Surrogate-model predictions

formula & symmetry & system & method & result \\
\hline
rutile GeO2 & - & Al on Ge's site next to Cd on Ge's site & surrogate HSE06 & reaction energy gain for Al_Ge(-1) + Cd_Ge(0) → Al_Ge–Cd_Ge(-1) 0.36 eV \\
β-Ga2O3 & C2/m & Ge on Ga's site next to Y on Ga's site & estimated HSE06 & binding energy in the neutral charge state 0.05 eV \\
2H-WS2 & P63/mmc & nearest-neighbor pair of an extra, interstitial Cu atom and As at a W site & ML-estimated HSE06 & binding energy for E_F pinned at the conduction band's bottom 0.5 eV \\
α-quartz SiO2 & - & S on O's site next to interstitial F & ML-predicted HSE06 & pair binding energy (S_O(+1) + F_i(0) → S_O–F_i(+1)) 3.21 eV \\
HfO2 & Pca21 & nearest-neighbor pair of a C_i interstitial and a W_Hf substitution & ML-estimated HSE06 & association energy for W_Hf(+2) + C_i(+4) → W_Hf–C_i(+6) -1.08 eV \\
diamond cubic Si & - & complex of Sb at a Si site and a Li_i interstitial & estimated HSE06 & charge-conserving binding energy for Sb_Si(+1) + Li_i(+1) + 2 e⁻ → Sb_Si–Li_i(0) -0.1 eV \\
beta-Si3N4 & - & nearest-neighbor pair of Sc on the Si site and a Ge atom occupying a Si site & ML-predicted HSE06 & neutral-state association energy 0.02 eV \\
cubic yttrium sesquioxide & - & complex formed by an interstitial vanadium atom and a phosphorus dopant on an yttrium site & ML-HSE & binding energy for (P$_{\mathrm{Y}}$-vanadium$_{\mathrm{i}}$)$^{2-}$ from P$_{\mathrm{Y}}^{2-}$ + vanadium$_{\mathrm{i}}^{0}$ (> 0 is attractive) 2.8 eV \\
Cu2O & Pn-3m & interstitial Li atom in the first coordination shell of Co at an interstitial site & surrogate HSE06 & Fermi-level-dependent binding energy at the conduction band's bottom 0.52 eV \\
diamond-cubic Ge & Fd-3m & O-on-Ge substitution as a nearest neighbour of a single O interstitial & ML-HSE06 & charge-neutral pair binding energy 1.2 eV \\
w-AlN & - & Mn on Al's site next to Zr on Al's site & surrogate HSE06 & binding energy in the neutral charge state 3.06 eV \\
zinc-blende CdTe & - & Ti_Cd-Ni_i pair & estimated HSE06 & equilibrium binding energy at the valence band's top -0.84 eV \\
zinc-blende InP & - & N at an interstitial site directly beside Al at a site normally held by In & estimated HSE06 & charge-neutral pair binding energy 0.41 eV \\
zinc-blende GaAs & - & zinc substituting for gallium paired with interstitial manganese & estimated HSE06 & association energy for Zn_Ga(-1) + Mn_i(+2) → Zn_Ga–Mn_i(+1) 0.87 eV \\
HfSiO4 & I41/amd & B replacing a Si atom next to a Cu interstitial & estimated HSE06 & binding energy (positive if they attract) (B_Si(-1) + Cu_i(+2) → B_Si–Cu_i(+1)) 1.98 eV \\
HfZrO4 & Pc & Fe_Hf substitution paired with a Li_Zr substitution, an ordered alloy & ML-estimated HSE06 & defect-pair binding energy for Fe_Hf(0) + Li_Zr(0) → Fe_Hf–Li_Zr(0) 0.67 eV \\
4H-SiC & - & nearest-neighbour pair of the Al-on-Si substitution and Al occupying one Si site & ML-HSE06 & reaction energy gain for Al_Si(-1) + Al_Si(0) → Al_Si–Al_Si(-1) 0.15 eV \\
SiGe, ordered as zinc blende (the real alloy is random) & - & Sb substituting for Si paired with Mg occupying one Si site at nearest-neighbour distance & ML-predicted HSE06 & binding energy with pair and constituents neutral 1.29 eV \\
zinc-blende GaSb & - & Be_Ga-Sr_Ga complex & surrogate HSE06 & binding energy of the pair in charge state -2 -0.02 eV \\